Machine-learning estimates (not calculations).

## Fm-3m La(111) on R-3m Ba2NF(10-14)
ML-r2SCAN+rVV10 results
remark: this method failed a lab check
work of separation W_sep: 1.16 J/m2

## film of CuAu (101) on TiSi-terminated Ti5Si3 (10−11)
ML-r2SCAN+rVV10 results
remark: this method failed a lab check
work of separation W_sep: 2.99 J/m2

## film of CuZn (110) on KBr (001)
ML-r2SCAN+rVV10 results
remark: this method failed a lab check
work of separation W_sep: 0.31 J/m2

## crystalline Ti3Al on amorphous ZrO2 with 2 O/nm² between them
ML-r2SCAN results
remark: a learned potential made the glass
work of separation with slabs frozen at the interface geometry: 4.44 J/m2

## Zn2TeS (space group Amm2)
ML-r2SCAN+rVV10 results
average linear thermal expansion coefficient at 300 K: 8.0 ppm/K

## AsF6Nb(110) surface (space group P-1, No. 2), from the bulk band edges
ML-HSE06 results
ionisation energy: 6.73 eV

## SrGe2O5 (space group P-1)
ML-r2SCAN results
m_h: 3.6 mₑ

## Al3Dy4Ni5 (space group P-6m2, No. 187)
ML-r2SCAN results
heat of formation: -0.55 eV/atom